Approximate values from a learned model for known or invented materials

Q: What does ML-DFT (r2SCAN) give for orthorhombic ScPdAl₂ in Cmcm, No. 63?
A: The interband ε2 (1.25 eV) is 29.0.

Q: What does ML-DFT (r2SCAN) give for monoclinic Sc₆GeTe₃S₂ in C2/m, No. 12?
A: The interband ε2 (1.25 eV) is 8.2.

Q: What does ML-DFT (r2SCAN) give for La3Pd2Sn3 in Cmcm?
A: The interband ε2 (1.25 eV) is 21.8.

Q: What does ML-DFT (r2SCAN) give for Sn3Pt5Rh16 in P31m?
A: The interband ε2 (1.25 eV) is 53.8.

Task: estimate the ML-DFT (r2SCAN) result for orthorhombic Hf₂RhAl in Amm2, No. 38.
Answer: interband ε2 (1.25 eV) 32.8

Task: estimate the ML-DFT (r2SCAN) result for Ba2Zn3CuGe4 in P-4m2.
Answer: interband ε2 (1.25 eV) 12.0

Q: What does ML-DFT (r2SCAN) give for tetragonal Mg₄CrAg₃ in P4/mmm, No. 123?
A: The interband ε2 (1.25 eV) is 28.5.

Task: estimate the ML-DFT (r2SCAN) result for tetragonal LaRuSbGe₂ in I-4m2, No. 119.
Answer: interband ε2 (1.25 eV) 27.0

Task: estimate the ML-DFT (r2SCAN) result for tetragonal Ce₂EuP₂F₄ in I4/mmm, No. 139.
Answer: interband ε2 (1.25 eV) 4.31

Task: estimate the ML-DFT (r2SCAN) result for YMgZr2Ir4Au3 in P-31m.
Answer: interband ε2 (1.25 eV) 30.4

Q: What does ML-DFT (r2SCAN) give for CaYPt2Si2 in P-3m1?
A: The interband ε2 (1.25 eV) is 18.7.

Q: What does ML-DFT (r2SCAN) give for orthorhombic Sr₆Zn₅Si in Cmmm, No. 65?
A: The interband ε2 (1.25 eV) is 18.7.

Q: What does ML-DFT (r2SCAN) give for HfTaN in Pnma?
A: The interband ε2 (1.25 eV) is 27.8.

Task: estimate the ML-DFT (r2SCAN) result for Y5AgGa4 in P6/mmm.
Answer: interband ε2 (1.25 eV) 31.9

Q: What does ML-DFT (r2SCAN) give for tetragonal BaIr₄Zn₆ in I-42m, No. 121?
A: The interband ε2 (1.25 eV) is 32.3.

Q: What does ML-DFT (r2SCAN) give for tetragonal ordered Cr₂NiMo₁.₅W₁.₅ in P4/mmm, No. 123?
A: The interband ε2 (1.25 eV) is 48.2.

Task: estimate the ML-DFT (r2SCAN) result for orthorhombic MgSc₄In₂Au₄ in Pmm2, No. 25.
Answer: interband ε2 (1.25 eV) 30.1

Q: What does ML-DFT (r2SCAN) give for orthorhombic Pt₃Tl₅ in Cmcm, No. 63?
A: The interband ε2 (1.25 eV) is 37.5.

Task: estimate the ML-DFT (r2SCAN) result for tetragonal Y₄NiCu₃ in I4/mmm, No. 139.
Answer: interband ε2 (1.25 eV) 11.3

Task: estimate the ML-DFT (r2SCAN) result for monoclinic La₄GaCo₈Ge₃Ru₄ in P2/m, No. 10.
Answer: interband ε2 (1.25 eV) 34.1

Task: estimate the ML-DFT (r2SCAN) result for tetragonal MnNi₅Sb in P4/mmm, No. 123.
Answer: interband ε2 (1.25 eV) 44.4

Q: What does ML-DFT (r2SCAN) give for tetragonal Y₂Ca₂Os in I4/mmm, No. 139?
A: The interband ε2 (1.25 eV) is 22.5.

Task: estimate the ML-DFT (r2SCAN) result for tetragonal ordered SnAs₀.₈P₀.₂ in I4/mmm, No. 139.
Answer: interband ε2 (1.25 eV) 6.5

Task: estimate the ML-DFT (r2SCAN) result for WPd6Au in P4/mmm.
Answer: interband ε2 (1.25 eV) 57.7